Surrogate-model predictions

{"compound": "WSe2", "space_group": "P63/mmc, no. 194", "system": "migration of the Si interstitial, bulk 2H, 2- charge state", "method": "ML-HSE06", "migration barrier [eV]": 1.26}
{"compound": "SiC", "space_group": "F-43m, no. 216", "system": "migration of the F_Si–V_Si pair, 3C, 1- charge state", "method": "ML-r²SCAN", "migration barrier [eV]": 5.95}
{"compound": "ZrSiO4", "space_group": "I41/amd, no. 141", "system": "migration of the Ge interstitial, zircon-type, 2+ charge state", "method": "ML-r²SCAN", "migration barrier [eV]": 0.61}
{"compound": "ZnTe", "space_group": "F-43m, no. 216", "system": "migration of the Co interstitial, zinc-blende, neutral charge state", "method": "ML-estimated HSE06", "migration barrier [eV]": 0.3}
{"compound": "ordered In0.5Ga0.5As", "space_group": "P-4m2, no. 115", "system": "migration of the Hf interstitial, ordered zinc-blende, 1+ charge state", "method": "ML-r²SCAN", "migration barrier [eV]": 1.35}
{"compound": "Si", "space_group": "Fd-3m, no. 227", "system": "migration of the Pd_Si–V_Si pair, diamond-cubic, neutral charge state", "method": "surrogate HSE06", "migration barrier [eV]": 1.28}
{"compound": "Sc2O3", "space_group": "Ia-3, no. 206", "system": "migration of the As_O–V_O pair, bixbyite, 1+ charge state", "method": "estimated r²SCAN", "migration barrier [eV]": 2.33}
{"compound": "Cu2O", "space_group": "Pn-3m, no. 224", "system": "migration of the W interstitial, cuprite, 1+ charge state", "method": "surrogate r²SCAN", "migration barrier [eV]": 0.89}
{"compound": "Y2O3", "space_group": "Ia-3, no. 206", "system": "migration of the Se interstitial, bixbyite, 2- charge state", "method": "surrogate r²SCAN", "migration barrier [eV]": 1.59}
{"compound": "InP", "space_group": "F-43m, no. 216", "system": "migration of the N interstitial, zinc-blende, 1- charge state", "method": "surrogate r²SCAN", "migration barrier [eV]": 1.43}
{"compound": "AlAs", "space_group": "F-43m, no. 216", "system": "migration of the W_Al–V_Al pair, zinc-blende, neutral charge state", "method": "estimated r²SCAN", "migration barrier [eV]": 2.16}
{"compound": "YF3", "space_group": "Pnma", "system": "Sc migration by the interstitial mechanism, orthorhombic, charge +3", "method": "ML-predicted r²SCAN", "migration barrier [eV]": 1.88}